Estimates for ideal, clean interfaces

According to ML-r2SCAN+rVV10, P-3m1 MgAl2C2(0001) on P63/mmc BN(0001) has a work of separation of 0.3 J/m².

At the ML-r2SCAN+rVV10 level, P4/mbm Hf3Ge2(100) on Pa-3 MgTe2(100) (remark: this method failed a lab check: work of separation) shows a work of separation of 2 J/m².